Formula  Theory  Remark  Schottky barrier Φ_p [eV]
TiS on 4H-SiC(000-1)  ML-r2SCAN with HSE06 band edges  this method failed a lab check  2.06